ML estimates for real and hypothetical materials.

formula, space group, theory, plasma frequency [eV]
CoFe15P64, C2, ML-r²SCAN+rVV10, 0.72
AlGeLa4, C2/c, ML-DFT-r2SCAN, 2.06
SrRuRhAs2, I-4m2, ML-DFT-r2SCAN, 3.56
Ni2FeS3, I4/mmm, ML-r²SCAN+rVV10, 2.63